ML-r2SCAN with HSE06 band edges predicts that the Al$_{\mathrm{Ge}}$ defect in Ge (Fd-3m, no. 227) (remark: further charges may be stable) has an acceptor ionization energy (−1/0) of 0.02 eV.
ML-hybrid DFT (HSE06) gives the Ge$_{\mathrm{S}}$ defect in ZrS$_{3}$ (P2$_{1}$/m, no. 11) (remark: further charges may be stable) an acceptor ionization energy (−1/0) of 1.58 eV.
ML-hybrid DFT (HSE06) gives vanadium substituting for molybdenum in MoO$_{3}$ (P2$_{1}$/m, no. 11) (remark: further charges may be stable) an acceptor ionization energy (−1/0) of 1.67 eV.
ML-hybrid DFT (HSE06) predicts that the Nb$_{\mathrm{Hf}}$ defect in Ba$_{3}$HfF$_{10}$ (Cmcm, no. 63) (remark: further charges may be stable) has an acceptor ionization energy (−1/0) of 7.16 eV.
ML-DD-RSH-CAM gives the O$_{\mathrm{i}}$ defect in Cs$_{2}$CdSnO$_{4}$ (I-4, no. 82) (remark: further charges may be stable) an acceptor ionization energy (−1/0) of 3.68 eV.
ML-hybrid DFT (HSE06) predicts that the As$_{\mathrm{Se}}$ defect in Ta$_{2}$Pt$_{3}$Se$_{8}$ (Pbam, no. 55) (remark: further charges may be stable) has an acceptor ionization energy (−1/0) of 0.45 eV.
ML-r2SCAN with HSE06 band edges gives Ga on Zn's site in YZnPO (R-3m) (remark: further charges may be stable) an acceptor ionization energy (−1/0) of 1.52 eV.
ML-DD-RSH-CAM predicts that the Al$_{\mathrm{Si}}$ defect in SiO$_{2}$ (C2/c, no. 15) (remark: further charges may be stable) has an acceptor ionization energy (−1/0) of 3.53 eV.
ML-hybrid DFT (HSE06) predicts that Zr vacancy in Ba2Zr4O9F2 (C2/m) (remark: further charges may be stable) has an acceptor ionization energy (−1/0) of 1.58 eV.
ML-r2SCAN with HSE06 band edges gives the C$_{\mathrm{As}}$ defect in Ga$_{2}$Fe$_{2}$As$_{2}$O$_{9}$ (Pbam, no. 55) (remark: further charges may be stable) an acceptor ionization energy (−1/0) of 1.97 eV.
ML-hybrid DFT (HSE06) gives the v$_{\mathrm{Ir}}$ defect in IrSiSe (P2$_{1}$/c, no. 14) (remark: further charges may be stable) an acceptor ionization energy (−1/0) of 1.01 eV.
ML-hybrid DFT (HSE06) gives the v$_{\mathrm{B}}$ defect in InBN$_{2}$ (I-42d, no. 122) (remark: further charges may be stable) an acceptor ionization energy (−1/0) of 1.69 eV.